Surrogate-model predictions

surrogate HSE06 run on 2H-AlN, nearest-neighbor pair of P in place of one Al atom and substitutional In on the Al sublattice finished: pair binding energy (In_Al(0) + P_Al(+2) → In_Al–P_Al(+2)) = 0.08 eV